Approximate values from a learned model for known or invented materials (not first-principles results).

When Pb4Fe3ScO4(BO3)4 (space group P21/c) is calculated with ML-r2SCAN+U+rVV10, the modulus of rigidity is 42.0 GPa.